Estimates, from a fitted model

Table. ML-estimated direct gap [electron-volts].
Co0.1Ga1.9S3 2.74
LuN0.95C0.05 1.24
NaGa(SO4)2 7.29
TeAsH15C6I2 3.29
P3Ge3Ir 1.61
Cd6In12HgSb12S7 0.74
Sr1.6Cd0.4Os2O7 0.53
Sc3RhS6 1.60
RbInBr4 4.23
CuAu2N2O7 (Pba2) 2.09
(CH3OH3)3Bi2Cl9 4.03
V2SiSe2O13 3.35
BaTmCuSe3 2.18